Q: What does ML-r²SCAN give for Ba2Ni4SbP in P-6m2?
A: The ħω_p is 4.08 eV.

Q: What does ML-r²SCAN give for Pd and V on each other's sites in VNi3Sn6Pd6 in P4mm (charge: 0)?
A: The formation energy of a close antisite pair is 0.51 eV.

Q: What does ML-r²SCAN with HSE06 band edges give for the Rh vacancy in H₄RbRh in P-1 (remark: further charges may be stable)?
A: The (+1/0) CTL above the VBM is 1.36 eV.

Task: estimate the ML-r²SCAN result for the Ho₂IrRu(211) surface in Pm-3m.
Answer: E_vac − EF 3.28 eV

Task: estimate the ML-r²SCAN result for AgBaNaO₄Si in P-42₁m.
Answer: heat of formation -2.37 eV atom⁻¹

Task: estimate the ML-r²SCAN result for Ag₂Ca in Fd-3m (remark: without LO-TO splitting).
Answer: highest optical phonon frequency at Γ 190 cm-1

Task: estimate the ML model of a dielectric-dependent hybrid+SOC result for PbSnO3/CaHfO3 on SrTiO3(001) (remark: this method failed a lab check).
Answer: conduction band offset ΔEc (positive if lower in the first layer) 2.74 eV

Q: What does ML-r²SCAN give for PdTi in contact with amorphous alumina (remark: a learned potential made the glass; this method failed a lab check)?
A: The EWF is 4.01 eV.

Task: estimate the ML-r²SCAN result for Zr₃Nb in contact with amorphous hafnium oxide (remark: a learned potential made the glass).
Answer: work of adhesion Wad for rigid separation 3.65 J/m²

Q: What does ML-r²SCAN with HSE06 band edges give for the yttrium monotelluride/cadmium telluride (001) interface (remark: this method failed a lab check)?
A: The barrier height ΦBn is 0.14 eV.

Task: estimate the ML-r²SCAN+rVV10 with HSE06 band edges result for monolayer MoSSe (S side down) on TaN(100) (remark: this method failed a lab check).
Answer: barrier height ΦBn 0.42 eV

Q: What does ML-r²SCAN+rVV10 give for BiSb₇ in Pm?
A: The heat of formation is 0.02 eV atom⁻¹.

Q: What does ML-r²SCAN give for Hf2InW in P63/mmc?
A: The mean linear CTE at 300 K is 7.2 10⁻⁶/K.

Q: What does ML-r²SCAN give for IrY on amorphous Al2O3 with 4.5 O/nm² between them (remark: a learned potential made the glass)?
A: The work of adhesion Wad for rigid separation is 3.06 J/m².

Task: estimate the ML-r²SCAN+rVV10 result for strontium tungstate (001) [I4₁/a] deposited on copper niobium sulfide (100) [P-43m] (remark: this method failed a lab check).
Answer: work of separation per unit area 0.71 J/m²

Q: What does ML-r²SCAN give for F₂O₂PdSn in Pmmm?
A: The incompressibility is 116 GPa.